Values estimated by a neural network for materials that may not exist (not first-principles results).

Calculations on monolayer PdS2 on NbN(100) with ML-r²SCAN+rVV10 with HSE06 band edges (remark: this method failed a lab check) yield an n-type SBH of 0.80 eV.
Calculations on Hf$_2$Ca$_9$Na$_{12}$Ge$_4$N$_{18}$ (space group Cc) with ML-DFT (r2SCAN) yield an electronic contribution to the dielectric constant of 4.71.